Calculated results with some random noise added

## 4H-SiC (P63mc), nearest-neighbour pair of Sc occupying one Si site and a single Al atom replacing Si
approximate HSE06 results
position of the 0/-1 level above the VBM: 0.84 eV

## quartz (SiO2) (P3221), P on Si's site next to a vacancy of O
approximate HSE06 results
pair binding energy at total charge -1: 1.07 eV